These calculated values have been blurred a little, so none is exact

compound; space group; case; functional; binding energy of the -2 complex [eV]
HfO2; Pca21; Zr_Hf substitution beside Si substituting for Hf; approximate HSE06; -0.07